Estimates, from a fitted model

Columns: ML-estimated bandgap [eV]; ML-estimated incompressibility [gigapascals]; ML-estimated melting point T_m [kelvin]; ML-estimated volume per atom [Å³]; ML-estimated static dielectric constant
HAs<sub>1.9</sub>P<sub>0.1</sub>I<sub>3</sub>O<sub>13</sub> is 3.8 34 642 13.86 9.9
Cd<sub>0.9</sub>Ca<sub>0.1</sub>O is 2.7 130 1589 13.59 17.9
Co0.2Ni0.8In2Se4 is 1.1 39 1144 24.6 15.3
Gd<sub>5</sub>LiS<sub>8</sub> is 2.6 75 1818 21.4 20.3
Bi0.7Rh0.3Br (C2/m) is 1.0 24 703 30.0 19.4
Mg<sub>2</sub>SmInTe<sub>5</sub> is 1.3 34 1214 31.0 16.8
BiH<sub>3</sub>S<sub>3</sub> is 2.3 17 584 17.62 21.5
Li0.05Ag0.95S5Bi3 is 0.8 45 983 24.7 67
Al<sub>0.2</sub>FeGa<sub>1.8</sub>Se<sub>4</sub> is 1.7 46 1265 23.5 10.5
GeSe<sub>0.85</sub>O<sub>0.15</sub> is 1.3 32 791 23.2 20.7
Sr<sub>2</sub>MnAl<sub>2</sub>O<sub>7</sub> is 3.1 100 1935 13.94 10.3
Sr3Tb2O5Cl2 is 5.1 78 2026 18.43 14.9
SrAg<sub>2</sub>Te<sub>4</sub>Ge is 0.8 32 1030 30.2 15.7
PNO<sub>5</sub> is 3.3 24 503 12.39 5.2
K<sub>3</sub>Sb<sub>1.55</sub>Bi<sub>0.45</sub>Cl<sub>9</sub> is 2.7 16 741 30.5 13.3
CuAl0.61In0.39Te2 is 1.5 48 1143 28.0 10.6